HfV$_2$Co$_3$SnO$_{12}$ (R3, #146)
functional: ML-r2SCAN+U
shear modulus: 63 GPa